# Estimates from a network trained on simulations for real and hypothetical materials

amorphous yttrium silicon titanium oxynitride (Y0.57Si0.35Ti0.08O0.912N0.535) | ML-r²SCAN (remark: a learned potential made the glass) | predicted energy gap including band tails 2.70 eV
amorphous Si70Ti19Mg11 oxide | ML-HSE (remark: a learned potential made the glass) | predicted energy gap including band tails 4.49 eV
amorphous germanium aluminum tantalum oxynitride (Ge0.55Al0.36Ta0.09O1.311N0.37) | ML-r²SCAN (remark: a learned potential made the glass) | predicted energy gap including band tails 2.95 eV
a-Se0.47As0.4Sb0.13 | ML-HSE (remark: a learned potential made the glass) | predicted E_gap (excl. tail states) 1.95 eV
amorphous silicon tantalum scandium oxynitride (Si0.77Ta0.13Sc0.1O1.343N0.448) | ML-HSE (remark: a learned potential made the glass) | predicted energy gap including band tails 3.88 eV
a-Te0.57Se0.23Ge0.2 | ML-r2SCAN+D3 (remark: a learned potential made the glass) | predicted E_gap (excl. tail states) 1.10 eV
a-Se0.48Sb0.2Te0.19As0.13 | ML-HSE (remark: a learned potential made the glass) | predicted E_gap (excl. tail states) 1.58 eV
a-La0.62Si0.27Al0.11Ox | ML-HSE (remark: a learned potential made the glass) | predicted energy gap including band tails 5.40 eV
amorphous gallium magnesium oxynitride (Ga0.65Mg0.35O0.747N0.385) | ML-HSE (remark: a learned potential made the glass) | predicted energy gap including band tails 3.15 eV
amorphous As48Al29Ta15Ti8 oxide | ML-r²SCAN (remark: a learned potential made the glass) | predicted energy gap including band tails 3.32 eV
a-Si0.46Sc0.42La0.12Ox | ML-r²SCAN (remark: a learned potential made the glass) | predicted energy gap including band tails 4.34 eV
a-Si0.35Mg0.32Al0.17Ti0.16Ox | ML-HSE (remark: a learned potential made the glass) | predicted energy gap including band tails 4.59 eV
amorphous Si64La31V5 oxide | ML-HSE (remark: a learned potential made the glass) | predicted energy gap including band tails 5.26 eV
a-Se0.47Ge0.4As0.13 | ML-HSE (remark: a learned potential made the glass) | predicted E_gap (excl. tail states) 1.82 eV
a-As0.64Si0.14Se0.13Ga0.09 | ML-HSE (remark: a learned potential made the glass) | predicted E_gap (excl. tail states) 1.86 eV
a-Ge0.35S0.27Si0.18Te0.14Sb0.06 | ML-HSE (remark: a learned potential made the glass) | predicted E_gap (excl. tail states) 1.69 eV
a-Se0.82Sb0.1Ga0.08 | ML-r2SCAN+D3 (remark: a learned potential made the glass) | predicted E_gap (excl. tail states) 1.20 eV
a-S0.47Sb0.2Se0.17As0.11Si0.05 | ML-r2SCAN+D3 (remark: a learned potential made the glass) | predicted E_gap (excl. tail states) 1.83 eV
a-Ca0.57Si0.37Ti0.06Ox | ML-r²SCAN (remark: a learned potential made the glass) | predicted energy gap including band tails 3.78 eV
amorphous As$_{54}$Te$_{33}$S$_{13}$ | ML-HSE (remark: a learned potential made the glass) | predicted E_gap (excl. tail states) 1.55 eV
a-Ge0.3Se0.24Sb0.16Si0.15Te0.15 | ML-HSE (remark: a learned potential made the glass) | predicted E_gap (excl. tail states) 1.50 eV
a-Te0.77As0.14Si0.09 | ML-HSE (remark: a learned potential made the glass) | predicted E_gap (excl. tail states) 1.32 eV
a-Al0.85La0.1Ti0.05Ox | ML-HSE (remark: a learned potential made the glass) | predicted energy gap including band tails 4.78 eV
a-Sc0.35Ta0.34Si0.31Ox | ML-r²SCAN (remark: a learned potential made the glass) | predicted energy gap including band tails 3.93 eV
amorphous germanium magnesium titanium oxynitride (Ge0.66Mg0.22Ti0.12O0.909N0.581) | ML-r²SCAN (remark: a learned potential made the glass) | predicted energy gap including band tails 2.36 eV
a-Y0.63Si0.27Ti0.1Ox | ML-HSE (remark: a learned potential made the glass) | predicted energy gap including band tails 4.80 eV
amorphous Al69Ta23Si8 oxide | ML-HSE (remark: a learned potential made the glass) | predicted energy gap including band tails 5.08 eV
amorphous yttrium lanthanum silicon oxynitride (Y0.6La0.22Si0.18O1.176N0.276) | ML-HSE (remark: a learned potential made the glass) | predicted energy gap including band tails 3.92 eV
amorphous silicon titanium oxynitride (Si0.76Ti0.24O1.15N0.567) | ML-r²SCAN (remark: a learned potential made the glass) | predicted energy gap including band tails 1.96 eV
a-Se0.59Ge0.27Sb0.14 | ML-r2SCAN+D3 (remark: a learned potential made the glass) | predicted E_gap (excl. tail states) 1.60 eV
a-Si0.51La0.49Ox | ML-r²SCAN (remark: a learned potential made the glass) | predicted energy gap including band tails 4.54 eV
amorphous silicon yttrium aluminum oxynitride (Si0.47Y0.41Al0.12O1.116N0.413) | ML-HSE (remark: a learned potential made the glass) | predicted energy gap including band tails 4.48 eV